In place of calculations or measurements, all entries below give a machine-learned model's estimate of what the named method would yield. Some random noise has been added.

Based on ML-predicted r2SCAN+rVV10, the separation energy per unit area (after relaxation, impurity kept on the side that minimizes the energy) for an overlayer of Ag (111) on rutile-type OsO2 (101) with Al impurities at 1.2e15 cm⁻² at the buried interface (remark: this method has passed no lab check, and failed one on pairs that react) is estimated at about 2.58 J/m2.
With ML-predicted r2SCAN+rVV10, the work of separation (relaxed, with the impurity staying on whichever surface gives the lower energy) for the Bi (0001)-on-fluorite-type CoSi2 (111) interface carrying 5.7 atoms/nm² of B (remark: this method has passed no lab check, and failed one on pairs that react) is 0.9 J/m2.
Property: interfacial work of separation (both surfaces relaxed, impurity retained by the one that binds it more strongly); system: Nb (110) on ZrO2 (100) (polar orthorhombic hafnia type) with 10.4 N atoms per square nanometre where the two meet (remark: not checked against measurements); ML-predicted r²SCAN value: about 2.2 J/m2.
The table lists the ML-predicted r²SCAN separation energy per unit area (after relaxation, impurity kept on the side that minimizes the energy) for Pb (111) deposited over 7.8 O atoms per square nanometre on Hf-terminated aluminium diboride-type HfB2 (0001) (remark: not checked against measurements) as 0.5 J/m2.
Going by ML-predicted r²SCAN, the interfacial work of separation for an interface holding N at 0.61 monolayer coverage between Co (0001) and In2O3 (11-20) (corundum type) (remark: not checked against measurements) should be 0.1 J/m2.
The predicted relaxed work of separation for the Cu (111)/rock salt-type ZrN (110) junction incorporating 6.8 atoms/nm² of B (remark: this method has passed no lab check, and failed one on pairs that react), using ML-predicted r2SCAN+rVV10, is about 3.0 J/m2.
Note that the ML-predicted r²SCAN relaxed work of separation (cost per unit area of detaching the film, with the impurity on the more favourable face) for ZrO2 (110) (polar orthorhombic hafnia type) covered first with 5.4 atoms of C per square nanometre and then with Sn (100) (remark: not checked against measurements) is 0.2 J/m2.
Result for Ag (111) in contact with GeO2 (101) (rutile type) across an interface containing F at 0.83 monolayer coverage (remark: not checked against measurements), ML-predicted r²SCAN level, interfacial work of separation: 1.4 J/m2.
Evaluating the relaxed separation work for the W (110)/TaN (10-10) (tungsten carbide type) interface with 10.7 N atoms per square nanometre (remark: this method has passed no lab check, and failed one on pairs that react) with ML-predicted r2SCAN+rVV10 gives about 0.5 J/m2.
The film-substrate work of separation (including relaxation, with the impurity remaining on the surface where it is more stable) obtained with ML-predicted r2SCAN+rVV10 for Co (0001) on X1 oxyorthosilicate-type La2SiO5 (100) with a sheet density of 5.7e14 H atoms per cm² where the two meet (remark: this method failed a lab check: a work of adhesion's change between two substrates) is 0.8 J/m2.
For the Hf (0001)-on-HfO2 (111) (baddeleyite type) interface carrying 4.1 atoms of H per square nanometre (remark: not checked against measurements), ML-predicted r²SCAN gives the interfacial work of separation as about 1.54 J/m2.
